According to ML-r²SCAN+rVV10 with HSE06 band edges, single-layer MoSe$_2$ on a Ti$_2$CCl$_2$ electrode (remark: this method failed a lab check) has an electron barrier of 0.9 eV.